Estimated by a model fitted to DFT

crystal	system	functional	remark	result
4H-carborundum	interstitial N atom paired with Se replacing C	surrogate HSE06	shallow levels aren't counted	triple donor level (+2/+3) above E_v 0.17 eV
monoclinic hafnium dioxide	interstitial N atom paired with an interstitial F atom	estimated HSE06	shallow levels aren't counted	transition level (−4/−2) above E_v 3.9 eV